Provenance: each value below was estimated by a machine-learned model emulating the named method, and none was calculated or measured. Some random noise has been added.

The pair binding energy (positive if bound) for neutral pair from neutral constituents obtained with ML-estimated hybrid DFT (HSE06) for the V_P–Mo_Ga pair in 3C-gallium monophosphide is about 0.7 eV.
The ML-estimated hybrid DFT (HSE06) prediction for the complex binding energy (energy released on pairing) for neutral defects of Hf on Al's site next to interstitial Pd in zinc-blende AlAs (F-43m) is 0.9 eV.
With exchange and correlation described by ML-estimated hybrid DFT (HSE06), the binding energy (positive if they attract) (between neutral defects) for a nearest-neighbor Ru_Y–V_O pair in C-type yttrium oxide is 1.61 eV.
The ML-estimated hybrid DFT (HSE06) result for the binding energy (positive if they attract) (between neutral defects) of the Ti_Ge-Li_i complex in diamond-cubic germanium (Fd-3m) is 0.87 eV.
The interstitial binding energy (relative to the existing neutral cluster and a distant neutral interstitial, positive if bound) for diamond cubic Si containing an extra Cl atom between lattice sites attached to a cluster of four Bi substituted next to a vacancy, according to ML-estimated hybrid DFT (HSE06), is 0.4 eV.
We report the ML-estimated DFT (r2SCAN) interface segregation energy for Ta at an interstitial site where GdSi2 (ThSi2 type) meets Ge(001) (remark: an idealized interface) as -3.41 eV.
The ML-estimated r2SCAN+rVV10 number for the relaxed interfacial work of separation of TiAl(101) bonded to ZrO2(210) (polar orthorhombic hafnia structure) with S at a dose of 9.5e14 cm^-2 in between (remark: this method failed a lab check: a work of adhesion's change between two substrates) is 0.8 J/m2.
For Ga substituting for Ge where HfSn meets Ge(001) (remark: an idealized interface), the segregation energy (energy change on moving the dopant from inside the semiconductor to its most stable interface site) at the ML-estimated DFT (r2SCAN) level of theory is -0.31 eV.
ML-estimated DFT (r2SCAN) segregation energy per dopant atom for the Y/Ge(111) interface with one C atom in place of a host Ge atom (remark: an idealized interface): about -1.33 eV.
Q: What is the ML-estimated DFT (r2SCAN) relaxed work of separation (impurity left on the energetically preferred surface) for a film of Pb(001) on TaSi2(10-11) (C40 structure) with a sheet density of 1.3e15 N atoms per cm² at the interface (remark: not checked against measurements)? A: about 0.1 J/m2.
